Hg4MnTe5 [I-4]
functional: ML-HSEsol
remark: without LO-TO splitting
highest phonon wavenumber at q = 0 (without LO–TO splitting): 170 cm-1

Ag2Zn2Mo3O12 [P1]
functional: ML-hybrid DFT (HSE06)
remark: without LO-TO splitting
highest phonon wavenumber at q = 0 (without LO–TO splitting): 968 cm-1

Ca3TiCoSn3O12 [Cm, #8]
functional: ML-hybrid DFT (HSE06)
remark: without LO-TO splitting
highest phonon wavenumber at q = 0 (without LO–TO splitting): 741 cm-1

calcium manganese germanide CaMnGe [P4/nmm, #129]
functional: ML-r2SCAN+U
remark: without LO-TO splitting
highest phonon wavenumber at q = 0 (without LO–TO splitting): 237 cm-1

MnZrF6·5H2O [C2, #5]
functional: ML-PBEsol+U
remark: without LO-TO splitting
highest phonon wavenumber at q = 0 (without LO–TO splitting): 3617 cm-1

ZnPo2Pb [Pmmn]
functional: ML-DFT (r2SCAN)
remark: without LO-TO splitting
highest phonon wavenumber at q = 0 (without LO–TO splitting): 153 cm-1

Li3Cd2SbO6 [P21/m]
functional: ML-r2SCAN+U
remark: without LO-TO splitting
highest phonon wavenumber at q = 0 (without LO–TO splitting): 653 cm-1

iron aluminum antimonide FeAl2Sb3 [P3m1, #156]
functional: ML-DFT (r2SCAN)
remark: without LO-TO splitting
highest phonon wavenumber at q = 0 (without LO–TO splitting): 330 cm-1

radium aluminum arsenide Ra3Al2As4 [Pnma, #62]
functional: ML-HSEsol
remark: without LO-TO splitting
highest phonon wavenumber at q = 0 (without LO–TO splitting): 367 cm-1

Sr3CaCoAg4Bi3F24 [P2_12_12_1, #19]
functional: ML-r2SCAN+U
remark: without LO-TO splitting
highest phonon wavenumber at q = 0 (without LO–TO splitting): 503 cm-1

K6FeSb5S12 [C2, #5]
functional: ML-r2SCAN+rVV10
remark: without LO-TO splitting
highest phonon wavenumber at q = 0 (without LO–TO splitting): 366 cm-1

Rh-In compound Rh2In3 [I4/mmm, #139]
functional: ML-DFT (r2SCAN)
remark: without LO-TO splitting
highest phonon wavenumber at q = 0 (without LO–TO splitting): 206 cm-1

Sr3CaMg2U2O12 [P2_1/c, #14]
functional: ML-DFT (r2SCAN)
remark: without LO-TO splitting
highest phonon wavenumber at q = 0 (without LO–TO splitting): 772 cm-1

KNi4(PO4)3 [Pnnm]
functional: ML-r2SCAN+U
remark: without LO-TO splitting
highest phonon wavenumber at q = 0 (without LO–TO splitting): 1190 cm-1

In3Sn18Te3Se16 [P1, #1]
functional: ML-DFT (r2SCAN)
remark: without LO-TO splitting
highest phonon wavenumber at q = 0 (without LO–TO splitting): 178 cm-1

AgAl3O5 [Pna21]
functional: ML-DFT (r2SCAN)
remark: without LO-TO splitting
highest phonon wavenumber at q = 0 (without LO–TO splitting): 932 cm-1

zinc cadmium selenide ZnCd3Se4 [P-43m, #215]
functional: ML-DFT (r2SCAN)
remark: without LO-TO splitting
highest phonon wavenumber at q = 0 (without LO–TO splitting): 200 cm-1

dysprosium titanium oxide Dy2TiO5 [P1, #1]
functional: ML-DFT (r2SCAN)
remark: without LO-TO splitting
highest phonon wavenumber at q = 0 (without LO–TO splitting): 810 cm-1

strontium yttrium lutetium oxide Sr24Y7LuO32 [Pm-3m, #221]
functional: ML-PBEsol+U
remark: without LO-TO splitting
highest phonon wavenumber at q = 0 (without LO–TO splitting): 495 cm-1

NaC2N3 [P3_121, #152]
functional: ML-r2SCAN+rVV10
remark: without LO-TO splitting
highest phonon wavenumber at q = 0 (without LO–TO splitting): 2377 cm-1

TlMn(NO2)3 [R3]
functional: ML-DFT (r2SCAN)
remark: without LO-TO splitting
highest phonon wavenumber at q = 0 (without LO–TO splitting): 1473 cm-1

bismuth magnesium oxide Bi6MgO12 [R-3, #148]
functional: ML-DFT (r2SCAN)
remark: without LO-TO splitting
highest phonon wavenumber at q = 0 (without LO–TO splitting): 587 cm-1

TbGeO3 [Pnma, #62]
functional: ML-r2SCAN+U
remark: without LO-TO splitting
highest phonon wavenumber at q = 0 (without LO–TO splitting): 702 cm-1

NaCa2La2AgF12 [P-1]
functional: ML-DFT (r2SCAN)
remark: without LO-TO splitting
highest phonon wavenumber at q = 0 (without LO–TO splitting): 430 cm-1